These calculated values have been blurred a little, so none is exact.

Q: What is the approximate PBE0 complex binding energy (Hf_Al⁺¹ + Mg_Al⁰ ⇌ (Hf_Al–Mg_Al)⁺¹, > 0 is attractive) for Al-site Hf complexed with Al-site Mg in alpha-alumina (R-3c, no. 167)? A: about -0.08 eV.
At the approximate r2SCAN level, the max. ETS over solute jumps for Sc migration by the vacancy mechanism in ZnO (P63mc, wurtzite, on Zn's site, paired with a vacancy of Zn, charge -1) is about 1.0 eV.
At the approximate r2SCAN+rVV10 with HSE06 band edges level, the valence band offset of the film with respect to the substrate for a SrTiO₃(100) (Pm-3m)/Ba₂ZrO₄(001) (I4/mmm) stack is -1.23 eV.
The approximate r2SCAN data give the complex binding energy (Si_Hf⁻¹ + Va_O⁰ ⇌ (Si_Hf–Va_O)⁻¹, > 0 is attractive) for Hf-site Si complexed with a vacant O site in monoclinic hafnium oxide as 1.2 eV.
Based on approximate r2SCAN+rVV10 with HSE06 band edges, the p-type barrier height for ZrO₂(100) (Pca2₁) contacted by ZrB₁₂(100) (Fm-3m) (remark: this method failed a lab check: a barrier's change between two metals on one substrate) is estimated at about 3.99 eV.
Based on approximate HSE06 + SOC, the segregation energy relative to the bulk for Ga for Si in plane 1 (site 2, with 1 Ti, 2 Ge and 2 Si as neighbours) at a contact of amorphous Ti0.33(Si,Ge)0.67 on Si0.5Ge0.5, sample 2 is estimated at -0.66 eV.
The approximate PBE0 functional places the complex binding energy (Ge_In⁺¹ + Ge_In⁺¹ ⇌ (Ge_In–Ge_In)⁺², > 0 is attractive) for In-site Ge complexed with In-site Ge in c-indium oxide at 0.06 eV.
At the approximate r2SCAN level, the (-3/-2) level relative to the valence band maximum for F on O's site next to a vacancy of Si in α-quartz SiO2 (P3221) (remark: F_O–v_Si(-3) may not be converged) is 4.63 eV.
Note on Al₃Sc(111) bonded to Si-terminated 312 MAX-structured Ti₃SiC₂(0001): ideal work of separation with approximate r2SCAN+rVV10 is about 2.89 J/m2.
Method: approximate PBE0; property: (0/+1) level relative to the valence band maximum; structure: Al-site B complexed with Al-site Be in wurtzite aluminum nitride (P6₃mc, no. 186) (remark: the host may rearrange around B_Al–Be_Al(+1)); value: about 0.3 eV.
Evaluating the metastable (0/+1) level's depth below the conduction band minimum for Al on Si's site next to N on O's site in HfSiO4 (I41/amd) with approximate HSE06 gives 5.21 eV.
The table lists the approximate r2SCAN+rVV10 with HSE06 band edges n-type barrier height for AlSb(110) (F-43m) contacted by MoSi₂(001) (I4/mmm) (remark: this method failed a lab check: a barrier's change between two metals on one substrate) as about 1.02 eV.
